Estimated by a model fitted to DFT

Task: estimate the estimated r2SCAN+rVV10 result for cubic Cu3TaTe4(100) on a tetragonal SrHCl(001) substrate.
Answer: work of separation 0.46 J/m²